According to ML-r2SCAN+rVV10, the Sb(01-12)/single-layer WS2 contact has an unrelaxed work of adhesion of 0.35 J/m2. According to ML-HSE06 with spin–orbit coupling, the HgCdS (Hg fraction 0.5)/Ga0.375Al0.625P0.875Sb0.125 interface on InP(001) (remark: this method failed a lab check) has a band offset VBM(first layer) − VBM(second layer) of -0.79 eV. According to ML-HSE, a Se-on-La antisite in rhombohedral La2SeS2 (space group R3m) (remark: further charges may be stable) has an E(+/0) - E_VBM of 1.16 eV. According to ML-r²SCAN, orthorhombic Li2CuTaTe2S2 (space group Pmm2) has a κL (avg., isotopically pure, 300 K, r2SCAN-BTE) of 3.7 W m⁻¹ K⁻¹. According to ML-r²SCAN, a neutral C-site vacancy in orthorhombic Cr2CoC (space group Pnma) (C-rich) has a defect formation enthalpy ΔHf of 1.09 eV. According to ML-r²SCAN, the rhombohedral Co2W3Re (12-32) surface (space group R-3m) has a surface energy σ of 3.33 J/m2. According to ML-r²SCAN, a-(B2O3)0.6(SrO)0.4 (remark: a learned potential made the glass) has an εs of 6.75. At the ML-r2SCAN+rVV10 level, a-(ZrO2)0.637(Sc2O3)0.117(HfO2)0.145(SiO2)0.101 (remark: a learned potential made the glass) shows a mass density of 5.49 g/cm³. At the ML-r²SCAN level, monoclinic Lu7ScIn16I8O32 (space group Cm) shows a total (electronic + ionic) dielectric constant of 12.7. According to ML-r²SCAN, YB12 in contact with O-terminated diamond(100) has an interfacial energy of -3.54 J/m2. At the ML-r2SCAN and HSE06 level, rhombohedral CsVH6 (space group R-3) shows a high-frequency dielectric constant of 3.21. At the ML-HSE06, on the structure from r2SCAN level, trigonal CaMnO2 (space group P3) shows a high-frequency dielectric constant of 3.65. At the ML-r2SCAN+rVV10 level, the Au(001)–Nb2C(01−12) (anti-CdI2 structure) interface (remark: this method failed a lab check) shows a separation work of 3.42 J/m2. At the ML-r²SCAN level, a neutral S vacancy in Cu2BeGeS4 (space group Pmn21) (S-rich) shows a defect formation enthalpy ΔHf of 2.19 eV. At the ML model of a dielectric-dependent hybrid with spin–orbit coupling level, the CaHfO3/CaSnO3 interface on Ba0.5Pb0.5HfO3(001) (remark: this method failed a lab check) shows a band offset VBM(first layer) − VBM(second layer) of 0.27 eV. According to ML-HSE, monoclinic Sm2C2Te (space group C2/c) (remark: 4f levels left out) has an estimated band gap Eg of 0.00 eV. At the ML-r2SCAN+rVV10 with HSE06 band edges level, the TaSi2(0001) [P6_422]/CaIr2P2(0001) [P3_221] interface (remark: this method failed a lab check) shows a barrier height ΦBn of 0.43 eV. According to ML-r²SCAN, tetragonal Y2FeIn8 (space group P4/mmm) has a plasma frequency ωp of 3.34 eV. According to an ML model of a dielectric-dependent hybrid with spin–orbit coupling, β-Al0.75In0.25GaO3/β-Al0.5Ga1.5O3 on β-Al0.25In0.5Ga1.25O3(001) (remark: this method failed a lab check) has a band offset CBM(second layer) − CBM(first layer) of -0.12 eV. At the ML-r²SCAN level, tetragonal Ba2AgAu3Al4 (space group P-4m2) shows a shear elastic modulus of 22.1 GPa. At the ML-HSE level, trigonal MgMnBeI3Cl3 (space group P-31m) shows an estimated band gap Eg of 4.11 eV. According to ML-r2SCAN+U, the monoclinic RbMnF4·2H2O (11-1) surface (space group C2/c) has a surface energy σ of 0.22 J/m2. At the ML-r²SCAN level, a dilute solid solution of manganese in copper (Cu) shows a solution energy referenced to the solute's elemental chemical potential of 0.16 eV. According to ML-HSE06 with spin–orbit coupling, the InGaN (In fraction 0.25)/CdZnO (Cd fraction 0.0625) interface on ZnO(10−10) (remark: this method failed a lab check) has a band offset CBM(second layer) − CBM(first layer) of 0.12 eV. According to ML-GGA-PBEsol, the (110) surface of PdGa (space group Fd-3m) has a surface energy σ of 1.21 J/m2. According to ML-r²SCAN, the monoclinic CaRu(PO4)2 (111) surface (space group C2/m) has an ionization potential of 6.44 eV. According to ML-HSE, orthorhombic AlInGa14P16 (space group Immm) has an estimated band gap Eg of 0.90 eV. According to ML-r2SCAN+rVV10, a-(TeO2)0.71(Ta2O5)0.29 (remark: a learned potential made the glass) has a mass density of 6.41 g/cm³. At the ML-HSE06 with spin–orbit coupling level, the InGaAs (In fraction 0.3125)/Cd0.8125Mg0.1875S0.5625Se0.4375 interface on ZnSe(110) (remark: this method failed a lab check) shows a band offset VBM(first layer) − VBM(second layer) of 1.26 eV. At the ML-r²SCAN level, a neutral P-site vacancy in triclinic VP2Se6 (space group P1) (P-rich) shows a defect formation enthalpy ΔHf of 1.69 eV. At the ML-r²SCAN level, monoclinic AgPWSeO9 (space group P2_1/c) shows a hole effective mass of 8.2 mₑ. At the ML-HSE level, trigonal LaCuS2 (space group P3m1) shows an estimated band gap Eg of 2.41 eV.